Task: estimate the ML-hybrid DFT (HSE06) result for amorphous Al49As38La13 oxide (remark: a learned potential made the glass).
Answer: estimated gap with tail states 5.06 eV

Q: What does ML-DFT (r2SCAN) give for Hf₂Ti₂Sn(1 1 0) surface [Cm, monoclinic]?
A: The work function is 3.94 eV.

Q: What does ML-DFT (r2SCAN) give for neutral V_{N} in Sr₂Co₂ScN₃ [P2/m, monoclinic] (N-rich)?
A: The formation energy is 2.72 eV.

Q: What does ML-HSE06+SOC give for the InAs/Al₀.₆₂₅Ga₀.₃₇₅As₀.₁₂₅Sb₀.₈₇₅ heterojunction grown on AlSb(001) (remark: this method failed a lab check)?
A: The electron barrier from the first layer into the second is 1.32 eV.

Task: estimate the ML-r2SCAN+U result for CaNdNiTaO₆ [P2₁, monoclinic] (remark: without LO-TO splitting).
Answer: highest zone-center phonon 793 cm⁻¹

Q: What does ML-DFT (r2SCAN) give for a-Si₀.₇₉Y₀.₂₁O₁.₈₉₅ (remark: a learned potential made the glass)?
A: The formation energy is -3.09 eV/atom.

Task: estimate the ML-r2SCAN+rVV10 result for a-Si₀.₄₃B₀.₃₆Al₀.₂₁O₁.₇₁₅ (remark: a learned potential made the glass).
Answer: formation energy -2.84 eV/atom

Task: estimate the ML-r2SCAN+rVV10 result for K₃Na₂SnP₃ [Cmce, orthorhombic] (at 300 K).
Answer: isotopically pure lattice thermal conductivity 1.31 W/(m K)

Task: estimate the ML model of the study of a defect (r2SCAN, against HSE06's band edges) result for Alᵢ in magnesia (MgO) (remark: further charges may be stable).
Answer: defect's formation energy in mid-gap, under the growth that favours it 5.35 eV

Q: What does ML-DFT (r2SCAN) give for Tc3H [P63/mmc]?
A: The formation energy is -0.02 eV per atom.

Task: estimate the ML-r2SCAN+U and HSE06 result for Gd4Al2NiBi8O22 [P4mm].
Answer: static dielectric constant 28.4

Task: estimate the ML-DFT (r2SCAN) result for BaSr(SO₄)₂ [P3̄m1, trigonal].
Answer: hole mass 3.6 m_e

Task: estimate the ML-r2SCAN+rVV10 result for Sb (0001) bonded to orthorhombic perovskite-structured LaScO₃ (010) (remark: this method failed a lab check).
Answer: work of separation 0.79 J/m²

Q: What does ML-DFT (r2SCAN) give for the GaAs (110)–BaSi₆ interface?
A: The interface energy is -0.33 J/m².

Q: What does ML-r2SCAN+rVV10 give for NaIn₂Hf(2 1 1) surface [P4/mmm, tetragonal]?
A: The surface energy is 0.87 J/m².

Task: estimate the ML-DFT (r2SCAN) result for dicalcium pyrophosphate (Ca₂P₂O₇) [P2₁/c, monoclinic] (at 300 K).
Answer: isotopically pure lattice thermal conductivity 1.47 W/(m K)

Q: What does ML-DFT (r2SCAN) give for Fr2RbBaZr3Pt3 [R3]?
A: The formation energy is -0.50 eV per atom.

Task: estimate the ML-r2SCAN+rVV10 result for LiAuI₄ in bilayer form (remark: this method failed a lab check).
Answer: work of separation 0.247 J/m²

Q: What does ML-r2SCAN+rVV10 give for a neutral S vacancy in Cs4Cr2S5 [P-1] (S-rich)?
A: The formation energy is 3.19 eV.

Q: What does ML-r2SCAN with HSE06 band edges give for MgIn on Si(111), with segregated P (remark: this method failed a lab check)?
A: The electron barrier is 0.41 eV.

Q: What does ML-DFT (r2SCAN) give for the InP (110)–VB interface?
A: The interface energy is 1.84 J/m².

Task: estimate the ML-DFT (r2SCAN) result for the (Ga_Si + Si_Ga) defect complex in Mg₂Ga₂Si [P3̄m1, trigonal] (charge: 0).
Answer: energy to exchange two nearby atoms 0.07 eV

Q: What does ML-r2SCAN+rVV10 with HSE06 band edges give for Mg on Al's site in BiAlTeS2 [P21/m] (remark: further charges may be stable)?
A: The transition level above valence band (0/-1) is 0.18 eV.

Q: What does ML-HSE06+SOC give for the Si₁₋ₓGeₓ (x = 0.8125)/Si₀.₅Ge₀.₃₇₅Sn₀.₁₂₅ heterojunction grown on Si₀.₇₁₈₇₅Ge₀.₂₈₁₂₅(001) (remark: this method failed a lab check)?
A: The hole barrier from the first layer into the second is 0.04 eV.

Task: estimate the ML-r2SCAN+rVV10 result for the TaSe₂/1L-α-In₂Se₃ (tetrahedral In down) contact.
Answer: unrelaxed work of separation 0.24 J/m²

Q: What does ML-TASK give for Sr₂Ru₃O₁₂ [C2/c, monoclinic]?
A: The estimated band gap is 0.26 eV.

Q: What does ML-r2SCAN+rVV10 give for a-Ga₁₅Ge₄₈Se₃₇ (remark: a learned potential made the glass)?
A: The Young's modulus is 52.2 GPa.

Task: estimate the ML-DFT (r2SCAN) result for amorphous La76Si24 oxynitride with 27% N (remark: a learned potential made the glass).
Answer: estimated gap with tail states 2.84 eV

Q: What does ML-r2SCAN with HSE06 band edges give for Mn_{W} in Nd₄Cu₂W₃Br₃O₁₆ [P1̄, triclinic] (remark: further charges may be stable; 4f levels left out)?
A: The transition level above valence band (0/-1) is 0.49 eV.

Task: estimate the ML-DFT (r2SCAN) result for AgIrZnGa₂(0 0 1) surface [P4/mmm, tetragonal].
Answer: surface energy 1.05 J/m²

Q: What does ML-DFT (r2SCAN) give for a crystalline TiZrN₂ electrode on Al₂O₃ (remark: a learned potential made the glass)?
A: The unrelaxed work of separation is 1.57 J/m².

Q: What does ML-hybrid DFT (HSE06) give for La3Ho3Mn2C6 [Cmcm] (remark: 4f levels left out)?
A: The estimated band gap is 0.00 eV.